Formula  Symmetry  Functional  Refractive index perpendicular to the c axis at 589 nm
Na2RbF3  I4/mmm, no. 139  ML-r2SCAN shifted to the HSE06 gap+SOC  1.40